Machine-learning estimates for known or invented materials (not first-principles results):

Rb23Zr12ClO36 (P1)
functional: ML-HSE
predicted bandgap: 3.95 eV